ML estimates for materials that may not exist.

La6(NH2)2Ag5 (space group C2/m), (001) surface
functional: ML-rev-vdW-DF2
work function: 3.22 eV

Al₂NTa₃ (110) surface (space group P4₁32, No. 213)
functional: ML-r2SCAN+rVV10
work function: 4.28 eV

Ni₄Pt₃ (0001) surface (space group R3, No. 146)
functional: ML-r2SCAN
work function: 5.11 eV

Ga₂La₂Rh₃ (130) surface (space group Cmcm, No. 63)
functional: ML-r2SCAN
work function: 3.28 eV